# A fitted model's guesses for known or invented materials (not first-principles results)

Task: estimate the ML-r2SCAN+rVV10 with HSE06 band edges result for CuPd (110) deposited on Ta₂O₅ (111).
Answer: electron barrier 1.38 eV

Task: estimate the ML-r2SCAN+rVV10 with HSE06 band edges result for Cd (0001) deposited on ZrSiO₄ (101).
Answer: electron barrier 2.61 eV

Task: estimate the ML-r2SCAN+rVV10 with HSE06 band edges result for Pd(001) on CaO(110) (rock salt structure).
Answer: electron barrier 2.76 eV

Task: estimate the ML-r2SCAN+rVV10 with HSE06 band edges result for Ir (001) deposited on La₂SiO₅ (1̄01).
Answer: electron barrier 3.43 eV

Q: What does ML-r2SCAN+rVV10 with HSE06 band edges give for Ir (001) deposited on Ca-terminated CaTiO₃ (010)?
A: The electron barrier is 1.22 eV.

Task: estimate the ML-r2SCAN+rVV10 with HSE06 band edges result for Rh(111) on YTaO4(−111) (M′-fergusonite structure).
Answer: electron barrier 2.27 eV

Q: What does ML-r2SCAN+rVV10 with HSE06 band edges give for Bi (0001) deposited on CaTiO₃ (100)?
A: The electron barrier is 0.49 eV.

Q: What does ML-r2SCAN+rVV10 with HSE06 band edges give for Ru (0001) deposited on layered boron nitride-structured BN (0001)?
A: The electron barrier is 2.90 eV.